Estimates for ideal, clean interfaces

1. film of Ti(0001) on RuB$_{2}$(210): ML-r2SCAN+rVV10 (remark: this method has passed no lab check, and failed one on pairs that react) work of interfacial separation per unit area 5.1 J m⁻²
2. tetragonal Pt$_{3}$Ge(112) on an orthorhombic GeSe(001) substrate: ML-r2SCAN+rVV10 (remark: this method failed a lab check: work of separation) interface separation energy 1.2 J m⁻²
3. 1T-PtTe$_{2}$(0001) on an AlB2-type YSi$_{2}$(10-10) substrate: ML-r2SCAN+rVV10 interface separation energy 0.5 J m⁻²
4. B2 PrMg(100) on a hexagonal LiPd(10-11) substrate: ML-r2SCAN+rVV10 interface separation energy 2 J m⁻²
5. B20 PdGa(110) on a tetragonal Mo$_{5}$Ge$_{3}$(110) substrate: ML-r2SCAN+rVV10 interface separation energy 3.5 J m⁻²
6. bcc Nb(110) on a trigonal InSiTe$_{3}$(0001) substrate: ML-r2SCAN+rVV10 (remark: this method failed a lab check: work of separation) interface separation energy 2.1 J m⁻²
7. TaN(10-10) (P-6m2) on an orthorhombic Al$_{4}$CO$_{4}$(010) substrate: ML-r2SCAN+rVV10 (remark: this method failed a lab check: work of separation) interface separation energy 1.3 J m⁻²
8. cubic YB$_{6}$(110) on a rhombohedral KYS$_{2}$(10-14) substrate: ML-r2SCAN+rVV10 (remark: this method failed a lab check: work of separation) interface separation energy 1.2 J m⁻²
9. tetragonal NbPd$_{3}$(001) on an orthorhombic AlInN$_{2}$(100) [wurtzite (11-20)] substrate: ML-r2SCAN+rVV10 (remark: this method failed a lab check: work of separation) interface separation energy 4.2 J m⁻²
10. monoclinic SrGa$_{4}$O$_{7}$(001) on a tetragonal SnO$_{2}$(100) substrate: ML-r2SCAN+rVV10 interface separation energy 1.7 J m⁻²
11. P42/mnm IrO2(100) on R-3m RbLaO2(10-14): ML-r2SCAN+rVV10 (remark: this method failed a lab check: work of separation) interface separation energy 1.1 J m⁻²
12. P-3m1 Ag2BaS2(0001) on R-3 NiTiO3(0001): ML-r2SCAN+rVV10 interface separation energy 1.2 J m⁻²
13. orthorhombic FeAl$_{6}$(100) on a cubic HfO$_{2}$(110) substrate: ML-r2SCAN+rVV10 (remark: this method failed a lab check: work of separation) interface separation energy 2 J m⁻²
14. cubic LaPd$_{3}$(111) on a trigonal Sc$_{2}$C(10-10) substrate: ML-r2SCAN+rVV10 interface separation energy 2.4 J m⁻²
15. rhombohedral KErTe$_{2}$(0001) on an orthorhombic ThSe$_{2}$(001) substrate: ML-r2SCAN+rVV10 interface separation energy 0.6 J m⁻²
16. Pm-3m ZrRh3(111) on Im-3m Ta(110): ML-r2SCAN+rVV10 interface separation energy 5.2 J m⁻²
17. hexagonal LaCu$_{2}$(0001) on a wurtzite-derived Zn$_{2}$PN$_{3}$(100) substrate: ML-r2SCAN+rVV10 (remark: this method failed a lab check: work of separation) interface separation energy 1.9 J m⁻²
18. L12 NbRh$_{3}$(111) on a cubic Cu$_{3}$Au(111) substrate: ML-r2SCAN+rVV10 interface separation energy 4.2 J m⁻²
19. Pm-3m SrTiO3(110) on P-4m2 Si3Ge(112) [diamond structure (110)]: ML-r2SCAN+rVV10 interface separation energy 1.9 J m⁻²
20. rhombohedral Sb(0001) on a cubic SrTl(111) substrate: ML-r2SCAN+rVV10 interface separation energy 0.8 J m⁻²
21. cubic LuMg(100) on a cubic ZnSe(110) substrate: ML-r2SCAN+rVV10 (remark: this method failed a lab check: work of separation) interface separation energy 2.3 J m⁻²
22. P-6m2 MoP(0001) on P63/mmc Zn(0001): ML-r2SCAN+rVV10 interface separation energy 3.6 J m⁻²
23. rhombohedral AgScO$_{2}$(01-12) on a β-Lu$_{2}$Si$_{2}$O$_{7}$(010) substrate: ML-r2SCAN+rVV10 interface separation energy 1.6 J m⁻²
24. rhombohedral RbLuS$_{2}$(10-11) on a trigonal Sm$_{2}$O$_{2}$S(01-11) substrate: ML-r2SCAN+rVV10 interface separation energy 0.6 J m⁻²